These calculated values have been blurred a little, so none is exact.

When the a-SiO2/Mg interface (remark: a learned potential made the glass) is treated with approximate r2SCAN meta-GGA, the ideal work of separation with unrelaxed surfaces is about 1.25 J m⁻².
In the approximate r2SCAN+rVV10 description of the Bi(0001)/single-layer ZrS2 contact, the work of separation without relaxation is about 0.1 J m⁻².
The approximate r2SCAN+rVV10 with HSE06 band edges valence band offset (PtO2 relative to MoTe2) for MoTe2 on PtO2 (remark: this method failed a lab check: barrier for holes) is -2.6 eV.
Within the approximate HSE06 hybrid DFT approximation, the metastable E_CBM - E(6+/5+) for the nitrogen–strontium complex (NO–SrHf) in HfZrO4 (Pc, #7, chemically ordered alloy) (remark: the host may rearrange around N_O–Sr_Hf(+6); N_O–Sr_Hf(+6) may not be converged) takes the value 5.07 eV.
Next is the gallium–gallium complex (GaAl–GaAl) in corundum (Al2O3) (remark: some electrons of Ga_Al–Ga_Al(-2) may be the host's own; some electrons of Ga_Al(-2) may be the host's own), where approximate HSE06 hybrid DFT puts the binding energy of the complex (> 0 is attractive) for Ga_Al²⁻ + Ga_Al⁰ ⇌ (Ga_Al–Ga_Al)²⁻ at 0.3 eV.
The approximate r2SCAN+rVV10 prediction for the work of separation W_sep of ZrO2(101) (tetragonal zirconia structure) with a Ta(110) overlayer (remark: this method failed a lab check: a work of adhesion's change between two substrates) is 2.7 J m⁻².
For Sb substituting for Ge in plane 3 of the Si0.5Ge0.5/amorphous Ni0.50(Si,Ge)0.50 interface (site 4, coordinated by 4 Si, sample 2), the impurity segregation energy from the bulk expected from approximate r2SCAN (VASP, unrelaxed, k points: 4, spin orbit: False) is about -0.62 eV.
